Machine-learning estimates, not calculations

According to surrogate HSE06, Sc occupying one In site and a single Zr atom replacing In side by side in CuAu-I ordered InGaAs2 (space group P-4m2) (an ordered alloy) has a neutral complex dissociation energy of -0.01 eV. At the surrogate HSE06 level, the I_O-La_In pair in bixbyite In2O3 (space group Ia-3) shows a binding energy with pair and constituents neutral of 0.13 eV. According to ML-HSE06, the 1NN complex of As at a site normally held by C with the Be_Si substitutional defect in 4H-SiC has a binding energy at E_F = the conduction band's bottom of 1.93 eV. According to ML-HSE06, the I-on-N substitution directly beside one O atom in an interstitial position in beta-Si3N4 has a binding energy of the +2 complex of 0.7 eV. According to ML-HSE06, Cd on Y's site next to interstitial Cl in bixbyite Y2O3 has a binding energy (attraction positive) for Cd_Y(-1) + Cl_i(+1) → Cd_Y–Cl_i(0) of 0.91 eV. At the ML-estimated HSE06 level, an iron interstitial beside lithium replacing a gallium atom in wurtzite GaN (space group P63mc) shows a binding energy (positive if they attract) (Li_Ga(0) + Fe_i(+2) → Li_Ga–Fe_i(+2)) of 3.14 eV. According to ML-estimated HSE06, substitutional Si on the Hf site directly beside an interstitial C atom in monoclinic HfO2 has a charge-conserving binding energy for Si_Hf(0) + C_i(+4) → Si_Hf–C_i(+4) of 2.3 eV. According to ML-HSE06, C on Al's site next to interstitial F in rhombohedral perovskite LaAlO3 has a binding energy (positive if they attract) (C_Al(+3) + F_i(+1) → C_Al–F_i(+4)) of 0.7 eV. At the ML-estimated HSE06 level, a complex of a C_Al substitution and Sn on the Al site in α-Al2O3 shows a stabilization energy of the pair in C_Al(0) + Sn_Al(+1) → C_Al–Sn_Al(+1) of 0.74 eV. At the ML-HSE06 level, the nearest-neighbour configuration of a single Be interstitial and the O monovacancy in fluorite CeO2 shows a charge-conserving binding energy for v_O(+2) + Be_i(+2) → v_O–Be_i(+4) of -0.33 eV. According to ML-predicted HSE06, the Zn_Zr-Cr_i complex in monoclinic ZrO2 (space group P21/c) has a stabilization energy of the pair in Zn_Zr(-2) + Cr_i(+3) → Zn_Zr–Cr_i(+1) of 2.43 eV. At the estimated HSE06 level, a single Nb atom replacing Zn next to Al on the Zn sublattice in zinc-blende ZnS shows a charge-conserving binding energy for Al_Zn(+1) + Nb_Zn(+1) → Al_Zn–Nb_Zn(+2) of -0.32 eV. At the estimated HSE06 level, a nearest-neighbor pair of a Cl_i interstitial and a B atom occupying a Sc site in cubic Sc2O3 (space group Ia-3) shows a binding energy for B_Sc(0) + Cl_i(-1) → B_Sc–Cl_i(-1) of 1.55 eV. At the ML-estimated HSE06 level, a Te_Ge substitution paired with a missing Ge atom in α-Ge shows an energy lowering upon pairing, Te_Ge(+2) + v_Ge(-1) → Te_Ge–v_Ge(+1) of 1.75 eV. At the ML-estimated HSE06 level, a complex of Na at a Ge site and Zn substituting for Ge in quartz-type GeO2 shows a binding energy (positive if they attract) (Na_Ge(-2) + Zn_Ge(-2) → Na_Ge–Zn_Ge(-4)) of -1.4 eV. According to ML-estimated HSE06, Se on S's site next to Sr on W's site in 2H-WS2 (space group P63/mmc) has a binding energy (positive if they attract) (Fermi level at the conduction band's bottom) of -0.08 eV. At the ML-estimated HSE06 level, a nearest-neighbor pair of a Cl interstitial and Mo at a Zn site in zincite (ZnO) shows a binding energy of the neutral pair of 0.17 eV. At the ML-predicted HSE06 level, a complex of Al on a lattice site and a vanadium interstitial defect in diamond cubic Si shows a pairing energy for EF at midgap (isolated defects minus complex) of 1.03 eV. At the ML-estimated HSE06 level, a nearest-neighbor pair of an extra, interstitial O atom and Si substituting for Zr in Hf0.5Zr0.5O2 in hafnia's polar orthorhombic form, with Hf and Zr in alternate (001) planes shows a E_B (neutral) of 0.89 eV. At the estimated HSE06 level, a complex of As in place of one Ga atom and Sn replacing a Ga atom in InGaZnO4 (space group P2/m) (an ordered alloy) shows a pair binding energy (As_Ga(+2) + Sn_Ga(+1) → As_Ga–Sn_Ga(+3)) of -0.68 eV. According to ML-predicted HSE06, the N_O substitutional defect directly beside an interstitial Cu atom in alpha-quartz SiO2 (space group P3221) has a binding energy of the -2 complex of -0.25 eV. According to estimated HSE06, the B_In-S_P complex in zinc-blende InP has a binding energy (positive if they attract) (between neutral defects) of -0.06 eV. At the surrogate HSE06 level, a complex of Sc in place of one Sn atom and Sc on the Sn site in rutile SnO2 shows a reaction energy gain for Sc_Sn(-1) + Sc_Sn(0) → Sc_Sn–Sc_Sn(-1) of 0.53 eV. According to surrogate HSE06, a complex of the Cl interstitial and one Cl atom in an interstitial position at nearest-neighbour separation in anatase TiO2 (space group I41/amd) has a binding energy (positive if they attract) (Fermi level at the host's own trapped hole's level) of 0.23 eV.